Machine-learning estimates for known or invented materials (not calculations):

At the ML-DFT-r2SCAN level, PdSr4S5 (I4, tetragonal) shows a glass limit of κ_lat of 0.642 W/m·K.
According to ML-r2SCAN+U, GaCoSr2O5 (P1, triclinic) has a glass limit of κ_lat of 1.16 W/m·K.
According to ML-DFT-r2SCAN, V3Rh4MgY2 (P-4m2, tetragonal) (remark: probably metallic, and in good metals electrons carry most of the heat) has a glass limit of κ_lat of 0.755 W/m·K.
According to ML-DFT-r2SCAN, PtBi4Ni20Ca2Sr4 (C2/m, monoclinic) (remark: probably metallic, and in good metals electrons carry most of the heat) has a glass limit of κ_lat of 0.714 W/m·K.
According to ML-DFT-r2SCAN, Nb2Mo2TiGe6 (Cmmm, orthorhombic) (remark: probably metallic, and in good metals electrons carry most of the heat) has a glass limit of κ_lat of 1.18 W/m·K.
According to ML-DFT-r2SCAN, LaScYZn (P4mm) (remark: probably metallic, and in good metals electrons carry most of the heat) has a glass limit of κ_lat of 0.550 W/m·K.
According to ML-DFT-r2SCAN, Ga4InCo3 (Pmmm, orthorhombic) (remark: probably metallic, and in good metals electrons carry most of the heat) has a glass limit of κ_lat of 0.93 W/m·K.
At the ML-DFT-r2SCAN level, Sc2SbSe (P6mm) (remark: probably metallic, and in good metals electrons carry most of the heat) shows a glass limit of κ_lat of 0.760 W/m·K.
At the ML-r2SCAN+rVV10 level, Au3Cu4Cr7Se5N12 (P4/mmm, tetragonal) (remark: probably metallic, and in good metals electrons carry most of the heat) shows a glass limit of κ_lat of 1.00 W/m·K.
According to ML-DFT-r2SCAN, La7Tb6Ge9As3Rh17 (P-3m1) (remark: probably metallic, and in good metals electrons carry most of the heat) has a glass limit of κ_lat of 0.695 W/m·K.
According to ML-DFT-r2SCAN, IrRhCaS2 (I-4m2, tetragonal) (remark: probably metallic, and in good metals electrons carry most of the heat) has a glass limit of κ_lat of 0.753 W/m·K.
According to ML-DFT-r2SCAN, SrZrV2O8 (P-3m1) has a glass limit of κ_lat of 1.00 W/m·K.
According to ML-DFT-r2SCAN, Th2N2Te (Pnc2, orthorhombic) has a glass limit of κ_lat of 0.563 W/m·K.
At the ML-r2SCAN+rVV10 level, InLa4O2Se (P2/m, monoclinic) (remark: probably metallic, and in good metals electrons carry most of the heat) shows a glass limit of κ_lat of 0.577 W/m·K.
At the ML-DFT-r2SCAN level, Co4Pr3Si4 (Immm, orthorhombic) (remark: probably metallic, and in good metals electrons carry most of the heat) shows a glass limit of κ_lat of 0.93 W/m·K.
At the ML-r2SCAN+rVV10 level, Ba4ZnGa (P4/mmm) (remark: probably metallic, and in good metals electrons carry most of the heat) shows a glass limit of κ_lat of 0.260 W/m·K.